Approximate values: calculated results with some random noise added.

If you need the E_seg (relative to bulk Si0.75Ge0.25) for S in place of Ge or Si at the interface of Si on Si0.75Ge0.25(001) (1.66×10¹⁴ per cm²) (remark: the alloy is an ordered stand-in), approximate r²SCAN gives about 0.0 eV.
Using approximate r²SCAN, we find that the (2+/+) CTL above the VBM for a defect pair of an oxygen self-interstitial and an oxygen self-interstitial in cubic yttrium(III) oxide (No. 206) is about -0.69 eV.
In approximate HSE06, the pairing energy for neutral pair from neutral constituents (> 0 is attractive) associated with a defect pair of nitrogen on the oxygen site and nitrogen on the oxygen site in hexagonal lanthanum(III) oxide (remark: a level of N_O–N_O may be missing) is about 0.90 eV.
With the approximate r²SCAN functional, the lowest energy found at a separation of 4.5 Å relative to the nearest-neighbor pair (charge state +1) for As on N's site next to S on N's site in wurtzite GaN (P63mc) works out to -0.21 eV.
With approximate r²SCAN, the interface segregation energy E_seg with respect to bulk Si for substitutional B on Ge or Si sites at the Si/Si0.75Ge0.25(001) heterointerface (1.66×10¹⁴ cm⁻²) (remark: the alloy is an ordered stand-in) is -0.09 eV.
For Fm-3m Ir(111) on R-3m Sr3V2O8(0001) (remark: this method failed a lab check: a barrier's change between two metals on one substrate), the p-type SBH at the approximate r²SCAN+rVV10 with HSE06 band edges level of theory is about 2.90 eV.
Turning to the TaP(001)/Pt(111) interface, the approximate r²SCAN+rVV10 work of separation (WoS) amounts to 6.47 J/m2.
Property: pairing energy for Zn_In⁻ + V_In⁰ ⇌ (Zn_In–V_In)⁻ (> 0 is attractive); system: a defect pair of zinc on the indium site and a vacancy on the indium sublattice in bixbyite indium sesquioxide; approximate PBE0 value: about 0.52 eV.
Result for P in place of Ge or Si at the interface of Si0.5Ge0.5 on Ge(001) (1.55×10¹⁴ per cm²) (remark: the alloy is an ordered stand-in), approximate r²SCAN level, energy for Ge-site substitution in the third atomic layer of Ge with respect to the main interfacial site: 0.2 eV.
With the approximate HSE06 functional, the migration energy (Em) for three-dimensional transport for vacancy-mediated nitrogen diffusion on the carbon sublattice in diamond-cubic carbon (No. 227, 1- charge state, unpaired electrons: 2) (remark: If the spin changes on the way, to 0 unpaired electrons, the barrier in r2SCAN could be as low as 5.76 eV; If the spin changes on the way, to 0 unpaired electrons, the barrier in HSE06 could be as low as 6.05 eV, or lower if opposite spins part) works out to about 6.7 eV.
Applied to the phosphorus impurity occupying silicon site 1 in plane 1, surrounded by 4 Si, at an amorphous Ti0.33Si0.67 contact on silicon (sample 3), approximate HSE06+SOC gives the electron Schottky barrier shift ΔφBn as -0.38 eV.
As for monolayer BiOBr on a Mo(110) electrode, the unrelaxed W_sep with approximate r²SCAN+rVV10 comes out at about 0.9 J/m2.
